Machine-learning estimates, not calculations

| Formula | Functional | Remark | Result |
|---|---|---|---|
| MoSi2 (101) on a SrN6 (011) substrate | estimated r2SCAN+rVV10 | this method failed a lab check: work of separation | work per unit area to separate the interface into two free surfaces 0.6 J/m² |
| InPO4 (011) on an AlN (11-20) substrate | estimated r2SCAN+rVV10 | - | work per unit area to separate the interface into two free surfaces 1.49 J/m² |
| SrZnF4 (001) on a CdO (100) substrate | estimated r2SCAN+rVV10 | - | work per unit area to separate the interface into two free surfaces 0.74 J/m² |
| I4/mcm Cr5B3(101) on Pm-3m YPt3(110) | estimated r2SCAN+rVV10 | - | work per unit area to separate the interface into two free surfaces 4.71 J/m² |
| YH2 (110) on a NaMgF3 (010) substrate | estimated r2SCAN+rVV10 | this method failed a lab check: work of separation | work per unit area to separate the interface into two free surfaces 1.01 J/m² |
| YAg (111) on a Ba4As2O (101) substrate | estimated r2SCAN+rVV10 | this method failed a lab check: work of separation | work per unit area to separate the interface into two free surfaces 1.34 J/m² |
| PtGe (011) on a MoB2 (10-11) substrate | estimated r2SCAN+rVV10 | - | work per unit area to separate the interface into two free surfaces 2.98 J/m² |
| Hf3AlN (001) on a Ge (110) substrate | estimated r2SCAN+rVV10 | this method failed a lab check: work of separation | work per unit area to separate the interface into two free surfaces 2.7 J/m² |
| AcH2 (111) on an In (101) substrate | estimated r2SCAN+rVV10 | - | work per unit area to separate the interface into two free surfaces 1.21 J/m² |
| Ti3AlC2 (0001) on a monoclinic MoTe2 (001) substrate | estimated r2SCAN+rVV10 | - | work per unit area to separate the interface into two free surfaces 2.26 J/m² |
| CdSnP2 (101) on a MnO2 (110) substrate | estimated r2SCAN+rVV10 | - | work per unit area to separate the interface into two free surfaces 1.32 J/m² |
| Pnma SrNbO3(010) on P-4m2 Si3Ge(110) [diamond structure (100)] | estimated r2SCAN+rVV10 | this method failed a lab check: work of separation | work per unit area to separate the interface into two free surfaces 2.13 J/m² |
| ScAlN2 (010) [wurtzite (10-10)] on a BaPbO3 (001) substrate | estimated r2SCAN+rVV10 | - | work per unit area to separate the interface into two free surfaces 2.28 J/m² |
| Im-3m Fe(110) on I-42d CdSiAs2(110) | estimated r2SCAN+rVV10 | this method failed a lab check: work of separation | work per unit area to separate the interface into two free surfaces 2.4 J/m² |
| Pd (001)/Mo-terminated MoB2 (0001) interface | estimated r2SCAN+rVV10 | this method has passed no lab check, and failed one on pairs that react | reversible work per unit area to separate the interface into two free surfaces 5.04 J/m² |
| Hf2Si (101) on a BaPd (111) substrate | estimated r2SCAN+rVV10 | - | work per unit area to separate the interface into two free surfaces 2.25 J/m² |
| ScGe (010) on an Ag3AsS3 (11-20) substrate | estimated r2SCAN+rVV10 | this method failed a lab check: work of separation | work per unit area to separate the interface into two free surfaces 1.32 J/m² |
| W (110)/Ru-terminated RuSi (111) interface | estimated r2SCAN+rVV10 | this method has passed no lab check, and failed one on pairs that react | reversible work per unit area to separate the interface into two free surfaces 4.63 J/m² |
| Ir(111) on Ta2Si(101) (CuAl2 structure) | estimated r2SCAN+rVV10 | this method has passed no lab check, and failed one on pairs that react | reversible work per unit area to separate the interface into two free surfaces 5.07 J/m² |
| La(001) on MoO2(−101) (tugarinovite structure) | estimated r2SCAN+rVV10 | this method has passed no lab check, and failed one on pairs that react | reversible work per unit area to separate the interface into two free surfaces 2.93 J/m² |
| YSi (010) on a triclinic HfZrO4 (110) [baddeleyite (110)] substrate | estimated r2SCAN+rVV10 | this method failed a lab check: work of separation | work per unit area to separate the interface into two free surfaces 1.39 J/m² |
| PaAs2 (001) on a Ru2B3 (10-12) substrate | estimated r2SCAN+rVV10 | - | work per unit area to separate the interface into two free surfaces 2.6 J/m² |
| LiPd (10-10) on a K2SnCl6 (111) substrate | estimated r2SCAN+rVV10 | this method failed a lab check: work of separation | work per unit area to separate the interface into two free surfaces 1.45 J/m² |
| TlF (001) on a Mg3Sb2 (0001) substrate | estimated r2SCAN+rVV10 | - | work per unit area to separate the interface into two free surfaces 0.94 J/m² |